Estimated by a model fitted to DFT

{"compound": "HfB12 (110) (Fm-3m)/Ti (0001) (P63/mmc)", "method": "ML-estimated r2SCAN+rVV10", "work of separation [J/m²]": 6.29}
{"compound": "W (111) (Im-3m)/LaMg3 (111) (Fm-3m)", "method": "ML-estimated r2SCAN+rVV10", "work of separation [J/m²]": 3.23}
{"compound": "CuAu (001) (P4/mmm)/V3B2 (201) (P4/mbm)", "method": "ML-estimated r2SCAN+rVV10", "work of separation [J/m²]": 4.09}
{"compound": "Ni3Si (100) (Pm-3m)/V3Sb (100) (Pm-3n)", "method": "ML-estimated r2SCAN+rVV10", "work of separation [J/m²]": 4.68}
{"compound": "YbHg (110) (Pm-3m)/NiSi (111) (Pnma)", "method": "ML-estimated r2SCAN+rVV10", "work of separation [J/m²]": 2.59}
{"compound": "La (001) in contact with La-ended La2SiO5 (010)", "method": "ML-estimated r2SCAN+rVV10", "remark": "this method failed a lab check: a work of adhesion's change between two substrates", "work of separation [J/m²]": 1.31}
{"compound": "R-3m SrCN2(01-12) on Pm-3m Ca3PN(110)", "method": "ML-estimated r2SCAN+rVV10", "work of separation [J/m²]": 0.81}
{"compound": "SrIn2O4 (001) (Pnma)/ThSiO4 (110) (I41/amd)", "method": "ML-estimated r2SCAN+rVV10", "work of separation [J/m²]": 1.5}
{"compound": "WN (10-10) (P-6m2)/Pb2ZrTiO6 (110) (I4mm) [perovskite (100)]", "method": "ML-estimated r2SCAN+rVV10", "remark": "this method failed a lab check: work of separation", "work of separation [J/m²]": 1.63}
{"compound": "TeO3 (11-20) (R-3c)/HfS3 (001) (P21/m)", "method": "ML-estimated r2SCAN+rVV10", "work of separation [J/m²]": 0.75}
{"compound": "Pt3Sn(111) on YAlO3(010) (orthorhombic perovskite structure)", "method": "ML-estimated r2SCAN+rVV10", "remark": "this method failed a lab check: a work of adhesion's change between two substrates", "work of separation [J/m²]": 2.19}
{"compound": "Al (111) (Fm-3m)/Cr5B3 (101) (I4/mcm)", "method": "ML-estimated r2SCAN+rVV10", "work of separation [J/m²]": 3.88}
{"compound": "P63/mmc Ti3Al(10-10) on P63/mmc Lu(0001)", "method": "ML-estimated r2SCAN+rVV10", "work of separation [J/m²]": 3.18}
{"compound": "HoTl (100) (Pm-3m)/V2O5 (001) (P21/m)", "method": "ML-estimated r2SCAN+rVV10", "remark": "this method failed a lab check: work of separation", "work of separation [J/m²]": 4.61}
{"compound": "V (110) in contact with NaTaO3 (010)", "method": "ML-estimated r2SCAN+rVV10", "remark": "this method failed a lab check: a work of adhesion's change between two substrates", "work of separation [J/m²]": 1.23}
{"compound": "I4/mcm Co2B(101) on P6/mmm MgB2(0001)", "method": "ML-estimated r2SCAN+rVV10", "work of separation [J/m²]": 4.44}
{"compound": "ScTe (10-13) (P63/mmc)/MgI2 (0001) (P-3m1)", "method": "ML-estimated r2SCAN+rVV10", "remark": "this method failed a lab check: work of separation", "work of separation [J/m²]": 0.31}
{"compound": "P63/mmc Pt2B(10-10) on Cmcm Pd3Te2(021)", "method": "ML-estimated r2SCAN+rVV10", "work of separation [J/m²]": 2.26}
{"compound": "Ti2C (111) (Fd-3m)/GaGeTe (0001) (R-3m)", "method": "ML-estimated r2SCAN+rVV10", "remark": "this method failed a lab check: work of separation", "work of separation [J/m²]": 2.09}
{"compound": "Pm-3m TiIr3(100) on C2/m Hf2Te(100)", "method": "ML-estimated r2SCAN+rVV10", "work of separation [J/m²]": 3.76}
{"compound": "PdTe (10-10) (P63/mmc)/Al (100) (Fm-3m)", "method": "ML-estimated r2SCAN+rVV10", "work of separation [J/m²]": 1.78}
{"compound": "TiN (001) in contact with CaF2 (111)", "method": "ML-estimated r2SCAN+rVV10", "remark": "this method failed a lab check: a work of adhesion's change between two substrates", "work of separation [J/m²]": 0.62}
{"compound": "TiSi2 (001) (Fddd)/PbBr2 (001) (Pnma)", "method": "ML-estimated r2SCAN+rVV10", "remark": "this method failed a lab check: work of separation", "work of separation [J/m²]": 0.96}
{"compound": "P63/mmc Ti2InN(0001) on I4/mmm ZrH2(101)", "method": "ML-estimated r2SCAN+rVV10", "work of separation [J/m²]": 3.21}